Within ML-r2SCAN with HSE06 band edges, O vacancy in Ca2SiO4 (P4122) (in the growth that favours it most) (remark: further charges may be stable) is found to have a formation energy ΔEf with the Fermi level at the center of the bandgap of 0.76 eV.
tetragonal Rh4As2Al3 (I4/mmm, tetragonal) was studied in ML-r2SCAN meta-GGA, where its B0 equals 89 GPa.